README: all listed values are machine-learned estimates of what the stated method would give and should not be cited as calculations or measurements. Some random noise has been added.

System: the H_i defect directly beside O on the As sublattice in AlAs (F-43m); functional: estimated HSE06; defect binding energy (pair and separate parts all uncharged, positive means bound): 1.93 eV.
The estimated r2SCAN functional places the work of adhesion (energy per area to part the interface into relaxed surfaces, leaving the impurity where the energy is lower) for a film of Au(001) on TiN(001) (rock salt structure) with 6.2e14 F atoms per square centimetre at the interface (remark: not checked against measurements) at 0.1 J/m².
In the case of TiN(001) on Nb2O5(111) (B-type pentoxide structure) with O at a coverage of 0.59 ML trapped beneath the film (remark: this method failed a lab check: a work of adhesion's change between two substrates), the separation energy per unit area (after relaxation, impurity kept on the side that minimizes the energy) from estimated r2SCAN+rVV10 is about 0.4 J/m².
With exchange and correlation described by estimated r2SCAN+rVV10, the relaxed work of separation (cost per unit area of detaching the film, with the impurity on the more favourable face) for LaScO3(100) (orthorhombic perovskite structure) covered first with N at 0.33 monolayer coverage and then with W(110) (remark: this method failed a lab check: a work of adhesion's change between two substrates) is 1.9 J/m2.
As for an interstitial Ag atom at the SiGe(110) face beneath a layer of Gd (remark: an idealized interface), the best-site segregation energy (interface minus semiconductor interior) with estimated r2SCAN comes out at -5.39 eV.
